Estimated by a model fitted to DFT

Within ML-estimated hybrid DFT (HSE06), As on O's site next to interstitial Ni in monoclinic HfO2 in P21/c (remark: shallow levels aren't counted) is found to have an ε(−1/−2) − E_v of 5.55 eV.